Estimates, from a fitted model

For each compound: ML-estimated enthalpy of formation [eV per atom]; ML-estimated melting point [K]; ML-estimated linear thermal expansion coefficient [10⁻⁶ K⁻¹]
bromine trichloride (BrCl3) = -0.15, 200, 48
Zr14Li51 = 0.05, 620, 30
IrK2O3 = -1.37, 1200, 22
MoTl2LaSeCl7 = -1.56, 770, 22
Bi3LaF12 = -2.88, 990, 19
Zr0.9Ti0.1Br3.1 (P63/mcm) = -1.60, 800, 27
Mn2S7 = -0.53, 920, 17
sodium digermanate (Na2Ge2O5) = -2.05, 1200, 12
Y2Nb5 = 0.01, 1800, 8
Ag2O2Sr = -1.33, 1400, 15
HfAl0.39Zn2.61 = -0.33, 1400, 14
CdI3Rb = -1.13, 660, 31
Na2Se5 = -0.54, 580, 30
ZrRh2 = -0.68, 2000, 9
TiGeO4 = -2.60, 1600, 6.9
KLi2 = 0.01, 410, 51
BiS0.74Te0.26I = -0.36, 800, 22
Sc5As3 = -1.27, 2300, 12
Dy2Eu2SrO7 = -3.63, 2300, 9
strontium monocarbide (SrC) = -0.17, 1500, 16
cesium ditungstate (Cs2W2O7) = -2.32, 1100, 21
Mn5Zr3 = -0.22, 1700, 13
PtAs3 = -0.41, 1300, 8
BaSrPt2O6 = -1.76, 1700, 10